Within ML-r2SCAN+U, AlCeSnO$_{4}$ (No. 107) is found to have a B$_{0}$ of 138 GPa.
Within ML-r2SCAN, Ag$_{5}$Sc (No. 191) is found to have a B$_{0}$ of 95 GPa.
Zn$_{4}$Rh$_{5}$Mg (No. 164) was studied in ML-r2SCAN, where its B$_{0}$ equals 180 GPa.
Au$_{2}$NiGeN$_{4}$ (No. 10) was studied in ML-r2SCAN+U, where its B$_{0}$ equals 191 GPa.